Approximate values: calculated results with some random noise added.

Note on the MoSi2N4/GeSe vdW heterojunction: conduction band discontinuity ΔEc (positive if higher in the top layer) with approximate r2SCAN+rVV10 with HSE06 band edges is -0.3 eV.
Approximate r²SCAN puts the metastable charge-state transition level (+6/+5) referenced to the VBM for a C_O center in HZO (Pc, ordered arrangement of the alloy atoms) (remark: the host may rearrange around C_O(+6); C_O(+6) may not be converged) at about 1.10 eV.
The ΔSBH for electrons for S_Si in the film at the a-Ti0.50Si0.50/Si interface (wide sample 10, site 8, coordination: 5 Ti, 4 Si), according to approximate r2SCAN (VASP, relaxed, k points: 3), is about -0.04 eV.
With the approximate HSE06 functional, the migration energy in the (0 0 1) plane for Ti interstitial migration in bulk 2H-molybdenum disulfide (+2 charge state, unpaired electrons: 2) (remark: r2SCAN's barrier changed by -0.16 eV from the smaller supercell to the larger, so it may not be converged in the cell's size) works out to 0.6 eV.
Using approximate HSE06, we find that the E_bind (positive = bound) for neutral defects for Ga_Si–P_Si in α-quartz silica (P3_221) is 7.01 eV.
We report the approximate r²SCAN site energy w.r.t. the main interface site (substitutional, bulk-like Si) for substitutional Al on Ge or Si sites at the Ge/Si(110) interface (1.59 × 10¹⁴ atoms per square centimeter) as 0.55 eV.
In approximate PBE0, the charge-state transition level (+5/+2) referenced to the VBM associated with N on O's site next to interstitial H in monoclinic HfO2 (P21/c) (remark: the host may rearrange around N_O–H_i(+5); N_O–H_i(+5) may not be converged) is 1.1 eV.
The approximate HSE06 with spin–orbit coupling number for the valence band discontinuity ΔEv (positive if higher in the first layer) of GaAs/In0.1875Al0.8125P on GaP0.75Sb0.25(001) is 0.9 eV.
The approximate r²SCAN data give the unrelaxed Wad for a crystalline TaC electrode on a-Al2O3 (remark: a learned potential made the glass) as about 1.66 J m-2.
If you need the migration energy in the (0 0 1) plane for diffusion of the Fe_Ga-V_Ga complex in wurtzite gallium nitride (-3 charge state, unpaired electrons: 5), approximate HSE06 gives about 2.07 eV.
At the approximate r2SCAN with HSE06 band edges level, the n-type Schottky barrier height for the AlGaN2(10-10)–WRh3 interface (remark: this method failed its lab check) is about 2.74 eV.
System: substitutional Tl on Ge or Si sites at the Si0.5Ge0.5/Si(001) interface (1.69 × 10¹⁴ atoms per square centimeter) (remark: the alloy is an ordered stand-in); functional: approximate HSE06; partition energy in Si0.5Ge0.5 relative to Si: -0.27 eV.
For Ru2Si on Si(001), with segregated Y (remark: this method failed its lab check), approximate r2SCAN with HSE06 band edges gives the n-type Schottky barrier height as about 0.63 eV.
